Output of a DFT surrogate for possibly hypothetical materials.

Calculations on Mn₂Hg₂OF₆ (Fd-3m) with ML-r2SCAN+U yield a distance to the next valence band of its spin of 0.015 eV.

Calculations on IrNd₂MnO₆ (P2₁/c) with ML-r²SCAN yield a distance to the next valence band of its spin of 0.002 eV.

With ML-r2SCAN+U, we obtain for Mo₂MnSr₃O₉ (C2) a distance to the next valence band of its spin of 0.110 eV.

Calculations on NpCu₂Sr₂Se₅ (C2/m) with ML-r²SCAN yield a distance to the next valence band of its spin of 0.061 eV.

Calculations on Cr₃SeCl₇ (P3m1) with ML-r2SCAN+U+rVV10 yield a distance to the next valence band of its spin of 0.007 eV.

With ML-r2SCAN+rVV10, we obtain for Ba6MgMn3Se9S (P-1) a distance to the next valence band of its spin of 0.007 eV.

Calculations on GdLiCs₂F₆ (Fm-3m) with ML-r2SCAN+rVV10 yield a distance to the next valence band of its spin of 0.000 eV.

With ML-r²SCAN, we obtain for RuZrBaN₆ (P-31c) a distance to the next valence band of its spin of 0.010 eV.

Calculations on MnBi₂Ge₄O₁₂ (Cmme) with ML-r2SCAN+U yield a distance to the next valence band of its spin of 0.014 eV.

With ML-r2SCAN+rVV10, we obtain for EuKCl₃ (Pm-3m) a distance to the next valence band of its spin of 0.002 eV.

Calculations on AlMnY₃S₇ (P6₃) with ML-r²SCAN yield a distance to the next valence band of its spin of 0.001 eV.

Calculations on Mn₄O₃F₅ (Cmcm) with ML-r2SCAN+U yield a distance to the next valence band of its spin of 0.023 eV.

Calculations on CH₁₀Cl₃MnNO₂ (P2₁/c) with ML-r2SCAN+U+rVV10 yield a distance to the next valence band of its spin of 0.006 eV.

Calculations on ZrZnFe5F19 (C2/m) with ML-r2SCAN+U yield a distance to the next valence band of its spin of 0.779 eV.

Calculations on Zr₃₁CrO₁₅N₃₃ (P1) with ML-r²SCAN yield a distance to the next valence band of its spin of 0.432 eV.

With ML-r²SCAN, we obtain for MgMnBr4 (P21) a distance to the next valence band of its spin of 0.010 eV.